These calculated values have been blurred a little, so none is exact

approximate HSE gives Sn at the Ga position adjacent to N at the O position in monoclinic Ga$_2$O$_3$ a (+2/+1) charge transition level above the VBM of 1.3 eV.

approximate HSE predicts that Si at the Al position adjacent to N at the O position in alpha-Al$_2$O$_3$ (space group R$\bar{3}$c, rhombohedral) has a (+1/0) charge transition level above the VBM of 2.73 eV.

approximate HSE predicts that La on Hf's site next to Si on Hf's site in HfSiO4 (space group I41/amd) (remark: the host may rearrange around La_Hf–Si_Hf(+1)) has a (+1/0) charge transition level above the VBM of 1.29 eV.

approximate HSE predicts that substitutional S adjacent to substitutional C in diamond cubic Si (space group Fd$\bar{3}$m, cubic) has a (+1/0) charge transition level above the VBM of 0.18 eV.

approximate HSE gives an interstitial Na atom adjacent to Ga at the Si position in alpha-quartz SiO$_2$ a (+1/0) charge transition level above the VBM of 0.63 eV.